crystal & method & remark & gate threshold voltage shift [V] \\
\hline
a-SiO$_2$/(Pa,Nb)O$_x$/a-HfO$_2$ (interlayer with Pa:Nb = 50:50 and 10.9×10¹⁴ cations cm⁻²) & ML-r2SCAN & a learned potential made the glass; this method failed a lab check; the HfO2 is largely crystalline & -0.203 \\